Learned estimates of DFT results for real and hypothetical materials (not simulated directly).

With ML-r2SCAN+rVV10, we obtain for monolayer GaTe on a ZrSiSe electrode an unrelaxed separation energy per unit area of 0.28 J/m^2. With ML-r2SCAN meta-GGA, we obtain for YO2 in C2/m a bulk modulus of 156 GPa. With ML-r2SCAN+rVV10, we obtain for Ca3Al2Bi4S12 in P21/m a CBM effective mass of 0.62 m_e. Calculations on CaW4P12 in P21 with ML-HSE06 hybrid DFT yield a predicted bandgap of 0.24 eV. Calculations on silver pertechnetate (AgTcO4) in P-1 with ML-r2SCAN+U+rVV10 yield a bulk modulus of 42.5 GPa. Calculations on amorphous SiSrBOxNy (Si:Sr:B = 61:23:16, O:N = 68:32) with ML-r2SCAN+rVV10 (remark: a learned potential made the glass) yield an E_form of -2.37 eV/atom. With ML-HSE06 hybrid DFT, we obtain for a Zn4Ti3O10(010) slab in Fmm2 (from the bulk band edges) a valence band maximum below the vacuum level of 7.66 eV. With ML-r2SCAN meta-GGA, we obtain for Na2UTiN4 in P2/m an effective mass of a hole (m*h) of 1.03 m_e. With ML-r2SCAN+rVV10, we obtain for SrCaCdP2 in Cmc21 a CBM effective mass of 0.39 m_e. With ML-r2SCAN+rVV10, we obtain for C20H12Cl4Tc2Mn2 in P-1 an effective mass of a hole (m*h) of 27.2 m_e. Calculations on a neutral silver monovacancy (VAg) in Mg2AgAu4Zn in P4/mmm (Ag-rich) with ML-r2SCAN meta-GGA yield a formation energy of 0.46 eV. With ML-r2SCAN meta-GGA, we obtain for Nb2Cr4C3 in Pmma an electron-phonon resistivity at 300 K of 70 micro-ohm cm. Calculations on Zr3Ni in P4/mmm with ML-r2SCAN meta-GGA yield a mean linear CTE at 300 K of 8.7 ppm/K. Calculations on a film of cubic Ir(111) on rhombohedral B6As(0001), lattice match 2 with ML-r2SCAN+rVV10 (remark: this method failed a lab check) yield an ideal work of separation of 4.60 J/m^2. Calculations on the (001) surface of LiGeTaO5 in C2/c (from the bulk band edges) with ML-HSE06 hybrid DFT yield a valence band maximum below the vacuum level of 9.03 eV. With ML-HSE06 hybrid DFT, we obtain for a substitutional aluminum impurity at the magnesium site (AlMg) in ordered Mg0.25Cd0.5Zn0.25Te in I-4 (remark: further charges may be stable) a (+1/0) level relative to the valence band maximum of 2.15 eV. With ML-r2SCAN+U on a learned potential's paths, we obtain for V_O migration in MgMo2O2(PO4)2 in P1 (ion charge: -2, path: the easiest) a barrier height for migration of 0.95 eV. Calculations on a Zn3O(SeO4)2(101) slab in P21/m with ML-r2SCAN meta-GGA yield a valence band maximum below the vacuum level of 7.66 eV. Calculations on amorphous Ga72Sn16Ti12 oxide with ML-r2SCAN meta-GGA (remark: a learned potential made the glass) yield a total dielectric constant (electronic + ionic) of 13.1. With ML-r2SCAN+rVV10, we obtain for monolayer ZrSe2 on a PtTe electrode an unrelaxed separation energy per unit area of 0.30 J/m^2. With ML-r2SCAN meta-GGA, we obtain for MgAm2HfO6 in R3 an E_form of -3.33 eV/atom. Calculations on one vanadium and one lanthanum atom with their lattice sites swapped in LaV3O6 in Cmcm (charge: 0) with ML-r2SCAN meta-GGA yield a total energy change on exchanging the positions of two nearby atoms of 3.97 eV. Calculations on Al deposited on SiO2 with ML-r2SCAN meta-GGA (remark: a learned potential made the glass) yield an unrelaxed interfacial separation energy per unit area of 0.86 J/m^2. With ML-r2SCAN+U+rVV10, we obtain for Cu3Si2O5(OH)4 in P31m a CBM effective mass of 12.3 m_e.